At 300 K, Li0.4Cu0.6 (Im-3m) has an ML-estimated Young's modulus of 61 GPa.